Estimates from a network trained on simulations for materials that may not exist (not simulated directly)

When orthorhombic Ca2RhIrGe4 (Amm2, orthorhombic) is calculated with ML-r2SCAN meta-GGA, the enthalpy of formation is -0.67 eV/atom. We ran ML-r2SCAN+rVV10 on Na3SbO (Cmc21) and found that its CBM effective mass is 0.35 mₑ.